Estimated by a model fitted to DFT

surrogate HSE06 hybrid DFT run on hexagonal gallium(III) nitride, As at the N position next to Y at the Ga position (AsN–YGa) finished: binding energy (positive if they attract) (As_N(0) + Y_Ga(0) → As_N–Y_Ga(0)) = -0.37 eV
estimated HSE06 hybrid DFT run on monoclinic zirconium dioxide, Ba at the Zr position next to Ti at the Zr position (BaZr–TiZr) finished: binding energy (positive if they attract) (Ba_Zr(-2) + Ti_Zr(0) → Ba_Zr–Ti_Zr(-2)) = 0.68 eV
ML-predicted HSE06 hybrid DFT run on cubic gallium(III) phosphide, C at the P position next to Cd at the Ga position (CP–CdGa) finished: binding energy (positive if they attract) (Fermi level at the valence band's top) = 0.02 eV
ML-estimated HSE06 hybrid DFT run on w-aluminum nitride, As at the N position next to a missing Al atom (AsN–VAl) finished: binding energy (positive if they attract) (As_N(+2) + v_Al(+1) → As_N–v_Al(+3)) = 6.44 eV
surrogate HSE06 hybrid DFT run on monoclinic HfO2 in P21/c, Fe on Hf's site next to a vacancy of O finished: binding energy (positive if they attract) (Fe_Hf(+1) + v_O(+2) → Fe_Hf–v_O(+3)) = -0.1 eV
surrogate HSE06 hybrid DFT run on hexagonal lanthana, Cl at the O position next to K at the La position (ClO–KLa) finished: binding energy (positive if they attract) (Fermi level at mid-gap) = 0.72 eV
ML-estimated HSE06 hybrid DFT run on 2H-MoS2 in P63/mmc, P on S's site next to interstitial O finished: binding energy (positive if they attract) (P_S(-1) + O_i(0) + 2 h⁺ → P_S–O_i(+1)) = 0.5 eV
ML-HSE06 hybrid DFT run on 4H-SiC in P63mc, B on Si's site next to interstitial N finished: binding energy (positive if they attract) (B_Si(0) + N_i(+1) → B_Si–N_i(+1)) = 2.83 eV
surrogate HSE06 hybrid DFT run on c-silicon, Pd-vacancy complex (PdSi–VSi) finished: binding energy (positive if they attract) (Pd_Si(-1) + v_Si(-1) → Pd_Si–v_Si(-2)) = 3.11 eV
surrogate HSE06 hybrid DFT run on c-boron nitride, F at the N position next to Si at the B position (FN–SiB) finished: binding energy (positive if they attract) (Fermi level at mid-gap) = -0.12 eV
estimated HSE06 hybrid DFT run on zinc-blende Si0.5Ge0.5, In at the Ge position next to interstitial H (In_{Ge}–H_{i}), long-range-ordered alloy finished: binding energy (positive if they attract) (In_Ge(-1) + H_i(+1) → In_Ge–H_i(0)) = 0.72 eV
ML-HSE06 hybrid DFT run on cubic scandia, interstitial Co next to interstitial Co (Co_{i}–Co_{i}) finished: binding energy (positive if they attract) (between neutral defects) = 0.5 eV
estimated HSE06 hybrid DFT run on alpha-Al2O3 in R-3c, C on Al's site next to interstitial N finished: binding energy (positive if they attract) (between neutral defects) = 4.45 eV
ML-estimated HSE06 hybrid DFT run on alpha-quartz silicon dioxide, Li at the Si position next to interstitial Be (Li_{Si}–Be_{i}) finished: binding energy (positive if they attract) (Li_Si(-3) + Be_i(0) → Li_Si–Be_i(-3)) = 1.47 eV
surrogate HSE06 hybrid DFT run on cuprite copper(I) oxide, C at the O position next to Na at the Cu position (CO–NaCu) finished: binding energy (positive if they attract) (C_O(0) + Na_Cu(0) → C_O–Na_Cu(0)) = -0.16 eV
estimated HSE06 hybrid DFT run on beta-gallium(III) oxide, Ca at the Ga position next to Mg at the Ga position (CaGa–MgGa) finished: binding energy (positive if they attract) (between neutral defects) = 0.55 eV
ML-estimated HSE06 hybrid DFT run on zinc-blende gallium(III) arsenide in F-43m, Cd at the Ga position next to Cu at the Ga position (CdGa–CuGa) finished: binding energy (positive if they attract) (Cd_Ga(-1) + Cu_Ga(-2) → Cd_Ga–Cu_Ga(-3)) = -0.56 eV
surrogate HSE06 hybrid DFT run on carbon in Fd-3m, Re substitutional next to a Zn substitutional (ReC–ZnC) finished: binding energy (positive if they attract) (between neutral defects) = 7.04 eV
surrogate HSE06 hybrid DFT run on germanium-I, N substitutional next to a Te substitutional (NGe–TeGe) finished: binding energy (positive if they attract) (Fermi level at the valence band's top) = 1.08 eV
ML-predicted HSE06 hybrid DFT run on ZB indium(III) phosphide, As at the In position next to Ga at the In position (AsIn–GaIn) finished: binding energy (positive if they attract) (Fermi level at the valence band's top) = 0.01 eV
estimated HSE06 hybrid DFT run on 2H-WSe2 in P63/mmc, Al on W's site next to In on W's site finished: binding energy (positive if they attract) (Fermi level at the conduction band's bottom) = -1.79 eV
ML-predicted HSE06 hybrid DFT run on bixbyite yttria, Ti at the Y position next to a missing O atom (TiY–VO) finished: binding energy (positive if they attract) (between neutral defects) = 0.34 eV
ML-predicted HSE06 hybrid DFT run on zircon-type ZrSiO4, Re at the Zr position next to interstitial Ni (Re_{Zr}–Ni_{i}) finished: binding energy (positive if they attract) (Re_Zr(-2) + Ni_i(0) → Re_Zr–Ni_i(-2)) = 1.4 eV
surrogate HSE06 hybrid DFT run on ordered Hf0.5Zr0.5O2 in Pc, Na at the Zr position next to W at the Hf position (NaZr–WHf), long-range-ordered alloy finished: binding energy (positive if they attract) (Fermi level at the conduction band's bottom) = -1.28 eV
ML-HSE06 hybrid DFT run on tetragonal STO, Ga at the O position next to N at the O position (GaO–NO) finished: binding energy (positive if they attract) (between neutral defects) = 1.7 eV
ML-HSE06 hybrid DFT run on HfSiO4 in I41/amd, Sr on Si's site next to interstitial Cl finished: binding energy (positive if they attract) (Sr_Si(+2) + Cl_i(+1) → Sr_Si–Cl_i(+3)) = 0.6 eV
ML-estimated HSE06 hybrid DFT run on rutile SnO2 in P42/mnm, F on O's site next to Hf on Sn's site finished: binding energy (positive if they attract) (Fermi level at the conduction band's bottom) = 0.15 eV
ML-predicted HSE06 hybrid DFT run on wurtzite zinc(II) oxide, C at the Zn position next to interstitial H (C_{Zn}–H_{i}) finished: binding energy (positive if they attract) (C_Zn(0) + H_i(+1) → C_Zn–H_i(+1)) = 1.8 eV
estimated HSE06 hybrid DFT run on romarchite (stannous oxide), Li at the Sn position next to Si at the Sn position (LiSn–SiSn) finished: binding energy (positive if they attract) (Fermi level at the conduction band's bottom) = 0.12 eV
ML-estimated HSE06 hybrid DFT run on CuAu-type In0.5Ga0.5As, Li at the Ga position next to W at the In position (LiGa–WIn), long-range-ordered alloy finished: binding energy (positive if they attract) (Li_Ga(-2) + W_In(+2) → Li_Ga–W_In(0)) = 1.12 eV
ML-predicted HSE06 hybrid DFT run on magnesia in Fm-3m, Mn at the Mg position next to Zn at the Mg position (MnMg–ZnMg) finished: binding energy (positive if they attract) (between neutral defects) = 0.13 eV
ML-estimated HSE06 hybrid DFT run on IGZO in P2/m, Ta at the Zn position next to interstitial H (Ta_{Zn}–H_{i}), long-range-ordered alloy finished: binding energy (positive if they attract) (Ta_Zn(+3) + H_i(+1) → Ta_Zn–H_i(+4)) = -0.78 eV